Estimates from a network trained on simulations for possibly hypothetical materials:

* CaF$_{2}$(111) with a Ba$_{3}$SiO$_{5}$(112) overlayer: ML-r²SCAN+rVV10 (remark: this method failed a lab check) ideal work of separation 0.35 J m⁻²
* AlGaN$_{2}$(010) [wurtzite (10-10)] with a PbBr$_{2}$(001) overlayer: ML-r²SCAN+rVV10 (remark: this method failed a lab check) ideal work of separation 0.77 J m⁻²
* BeS(111)A with a KHoS$_{2}$(0001) overlayer, lattice match 3: ML-r²SCAN+rVV10 (remark: this method failed a lab check) ideal work of separation 0.19 J m⁻²
* Sr$_{2}$Ta$_{2}$O$_{7}$(010) with a bixbyite-type Pr$_{2}$O$_{3}$(110) overlayer: ML-r²SCAN+rVV10 (remark: this method failed a lab check) ideal work of separation 1.38 J m⁻²